Machine-learning estimates, not calculations

{"compound": "triclinic In₄Sn₃O₁₂(001) covered by tetragonal CuGaS₂(110)", "method": "ML-predicted r2SCAN+rVV10", "work of separation [J/m2]": 1.04}
{"compound": "cubic AlP(110) covered by orthorhombic Ta₅B₆(010)", "method": "ML-predicted r2SCAN+rVV10", "remark": "this method failed a lab check: work of separation", "work of separation [J/m2]": 2.55}
{"compound": "P-3m1 SrMg2N2(0001) on Fm-3m SrSe(100)", "method": "ML-predicted r2SCAN+rVV10", "work of separation [J/m2]": 0.59}
{"compound": "Ni(111)/N-terminated MoN(112̄0) interface", "method": "ML-predicted r2SCAN+rVV10", "remark": "this method has passed no lab check, and failed one on pairs that react", "work of separation [J/m2]": 2.43}
{"compound": "Pm-3m AuZn(110) on I4/mmm ZrH2(101)", "method": "ML-predicted r2SCAN+rVV10", "work of separation [J/m2]": 2.09}
{"compound": "I4/mcm W2B(211) on I4/mcm Mo2B(211)", "method": "ML-predicted r2SCAN+rVV10", "work of separation [J/m2]": 6.04}
{"compound": "Fm-3m Rh(110) on Fddd Sc2Se3(001)", "method": "ML-predicted r2SCAN+rVV10", "remark": "this method failed a lab check: work of separation", "work of separation [J/m2]": 2.15}
{"compound": "fcc Pd(100) covered by tetragonal MnPd(110)", "method": "ML-predicted r2SCAN+rVV10", "work of separation [J/m2]": 3.87}